Predictions of a model fitted to DFT for possibly hypothetical materials (not first-principles results):

[ML-r2SCAN] BaScAsH2 in Cmcm: electron band mass = 0.37 m₀
[ML-HSE06+SOC] Si0.8125Ge0.1875/Si0.5Ge0.5 on GaP0.875Sb0.125(001) (remark: this method failed a lab check): barrier height for holes going from Si0.8125Ge0.1875 to Si0.5Ge0.5 = -0.22 eV
[an ML model of a dielectric-dependent hybrid+SOC] junction between KTaO3 and BaxSr1−xTiO3 (x = 0.5), pseudomorphic on KSbO3(001) (remark: this method failed a lab check): barrier height for electrons going from KTaO3 to Ba0.5Sr0.5TiO3 = -0.11 eV
[ML-HSE06+SOC] In0.125Al0.75Ga0.125As/AlAs0.875Sb0.125 on GaAs(001) (remark: this method failed a lab check): barrier height for electrons going from In0.125Al0.75Ga0.125As to AlAs0.875Sb0.125 = -0.15 eV
[ML-r2SCAN] amorphous Si53Al27Sr20 oxynitride with 24% N (remark: a learned potential made the glass): per-atom formation energy = -2.59 eV/atom
[ML-RPBE] NbAl3Ni2B4(010) surface in Amm2: RPBE-calculated nitrogen adsorption energy ΔE_N* = -0.81 eV
[ML-r2SCAN] PbZnPdF6 in P-31c: estimated Eg = 2.01 eV
[ML-r2SCAN] Sr4Pt3Ga(100) surface in Pm: surface energy σ = 0.60 J m⁻²
[ML-r2SCAN+rVV10 on a learned potential's paths] Mn2ZnAs2 in Ibam, interstitial Mn diffusion, ion charge: 2, path: the easiest: diffusion energy barrier = 0.68 eV
[ML-r2SCAN] KPt4P2 in P42/mnm: G-modulus = 53 GPa
[ML-r2SCAN] palladium in Im-3m, dilute Ag impurity: ΔH_sol (elemental solute reference) = 0.01 eV
[ML-r2SCAN] YHf3N4(01-12) surface in P-3m1: surface energy σ = 1.71 J m⁻²